formula; space group; case; method; remark; result
La4Al2O9; P21/c; In on Al's site; ML-HSE06; further charges may be stable; acceptor level (0/−) above Ev 4.83 eV
Sc5Si3/ZnS (001) stack; -; -; ML-r2SCAN with HSE06 band edges; this method failed a lab check; n-type SBH 0.89 eV
Pb2B2Se5; P4_12_12, No. 92; -; ML-HSE06; -; predicted VBM–CBM gap 1.96 eV
GaTi2TaO8; P21/m; -; ML-HSE06; -; optical permittivity ε_opt 4.89
Au; Fm-3m; dilute Zn solute; ML-r2SCAN; -; ΔH_sol (elemental solute reference) -0.53 eV
Zr (10-10) contact to 1L-WS2; -; -; ML-r2SCAN+rVV10 with HSE06 band edges; this method failed a lab check; n-type SBH 0.75 eV
Y2BiIrO8; Cmmm, No. 65; O vacancy (v_O) diffusion, ion charge: -2, path: the easiest; ML-r2SCAN on a learned potential's paths; -; migration energy ΔEm 1.11 eV
BaLaNi2; Amm2, No. 38; -; ML-r2SCAN; -; G-modulus 11.7 GPa